Crystal	Method	Remark	Electron barrier height [eV]
amorphous Hf0.9Zr0.1O1.71N0.19 gate dielectric on GaN	ML-r2SCAN with hybrid band edges	a learned potential made the glass; this method failed a lab check	1.52
amorphous Ti0.9Hf0.1O2 on Ge	ML-r2SCAN with hybrid band edges	a learned potential made the glass; this method failed a lab check	1.16
amorphous Lu0.8Ta0.2O1.7 on GaN	ML-r2SCAN with hybrid band edges	a learned potential made the glass; this method failed a lab check	1.62
amorphous Sc0.6P0.4O1.16N0.5 on 4H-SiC	ML-r2SCAN with hybrid band edges	a learned potential made the glass; this method failed a lab check	1.50
amorphous Al0.5Ga0.5O0.33P0.78 on GaN	ML-r2SCAN with hybrid band edges	a learned potential made the glass; this method failed a lab check	1.32
amorphous BeO2 gate dielectric on 4H-SiC	ML-r2SCAN with hybrid band edges	a learned potential made the glass; this method failed a lab check	2.05
amorphous Al0.6Lu0.4O1.5 gate dielectric on GaN	ML-r2SCAN with hybrid band edges	a learned potential made the glass; this method failed a lab check	2.04
amorphous Ti0.8Hf0.2O2 on GaAs	ML-r2SCAN with hybrid band edges	a learned potential made the glass; this method failed a lab check	0.73
amorphous Nb0.9Zr0.1O2.45 gate dielectric on Si3Ge	ML-r2SCAN with hybrid band edges	a learned potential made the glass; this method failed a lab check	0.37
amorphous Nb0.6P0.4O2.5 gate dielectric on ML WSe2	ML-r2SCAN with hybrid band edges	a learned potential made the glass; this method failed a lab check	-0.42
amorphous Ga0.7La0.3O1.5 gate dielectric on 4H-SiC	ML-r2SCAN with hybrid band edges	a learned potential made the glass; this method failed a lab check	-0.32
amorphous Al0.5Hf0.5O1.27N0.32 on Si	ML-r2SCAN with hybrid band edges	a learned potential made the glass; this method failed a lab check	1.23
amorphous Al0.8Ga0.2O1.5 gate dielectric on GaN	ML-r2SCAN with hybrid band edges	a learned potential made the glass; this method failed a lab check	1.98
amorphous La0.9Tm0.1O1.5 on InSb	ML-r2SCAN with hybrid band edges	a learned potential made the glass; this method failed a lab check; 4f levels left out	3.18
amorphous Be0.9Zr0.1O1.1 on 4H-SiC	ML-r2SCAN with hybrid band edges	a learned potential made the glass; this method failed a lab check	1.67
amorphous Sm0.7Si0.3O1.41N0.16 gate dielectric on GaN	ML-r2SCAN with hybrid band edges	a learned potential made the glass; this method failed a lab check; 4f levels left out	1.96
amorphous Nd0.6Sc0.4O1.5 on Ga2AsP	ML-r2SCAN with hybrid band edges	a learned potential made the glass; this method failed a lab check; 4f levels left out	1.50
amorphous Mg0.8Ta0.2O1.11P0.12 gate dielectric on InP	ML-r2SCAN with hybrid band edges	a learned potential made the glass; this method failed a lab check	2.53
amorphous Hf0.7Ga0.3O1.85 on monolayer WS2	ML-r2SCAN with hybrid band edges	a learned potential made the glass; this method failed a lab check	1.49
amorphous N0.9Pr0.1O2.4 gate dielectric on GaN	ML-r2SCAN with hybrid band edges	a learned potential made the glass; this method failed a lab check; 4f levels left out	2.65
amorphous SnS2 gate dielectric on GaAs	ML-r2SCAN with hybrid band edges	a learned potential made the glass; this method failed a lab check	0.24
amorphous Nb0.8Sn0.2O1.6 gate dielectric on SiGe3	ML-r2SCAN with hybrid band edges	a learned potential made the glass; this method failed a lab check	0.75
amorphous TiMgO3 gate dielectric on GaN	ML-r2SCAN with hybrid band edges	a learned potential made the glass; this method failed a lab check	1.02
amorphous Y0.8Mg0.2O1.4 gate dielectric on GaAs	ML-r2SCAN with hybrid band edges	a learned potential made the glass; this method failed a lab check	1.78